Within ML-DFT (r2SCAN), CrV(AsO4)N in C2 is found to have a maximum magnetic moment on an individual atom of 2.30 μB.
RuGa47Sn16 in Cm was studied in ML-DFT (r2SCAN), where its maximum magnetic moment on an individual atom equals 0.45 μB.
Within ML-DFT (r2SCAN), PaNp2O6 in Immm is found to have a maximum magnetic moment on an individual atom of 2.93 μB.
NaCoNbO4 in P1 was studied in ML-r2SCAN+U, where its maximum magnetic moment on an individual atom equals 2.58 μB.
Mg6Mn3Mo4Rh3 in R3m was studied in ML-DFT (r2SCAN), where its maximum magnetic moment on an individual atom equals 3.50 μB.
CoPtSbO6 in P-31c was studied in ML-r2SCAN+U, where its maximum magnetic moment on an individual atom equals 2.71 μB.
Within ML-DFT (r2SCAN), Ni4IrCu in C2/m is found to have a maximum magnetic moment on an individual atom of 0.76 μB.
Mg8Sc15CrSe32 in R-3m was studied in ML-PBE0, where its maximum magnetic moment on an individual atom equals 3.02 μB.
FeRhNiGe in I-4m2 was studied in ML-DFT (r2SCAN), where its maximum magnetic moment on an individual atom equals 3.13 μB.
Within ML-rev-vdW-DF2, Rb2CuO2 in I4/mmm is found to have a maximum magnetic moment on an individual atom of 0.44 μB.
Within ML-DFT (r2SCAN), SrGdCoRuS6 in P2/c is found to have a maximum magnetic moment on an individual atom of 7.2 μB.
Within ML-DFT (r2SCAN), MoNi14B in P4/mmm is found to have a maximum magnetic moment on an individual atom of 0.72 μB.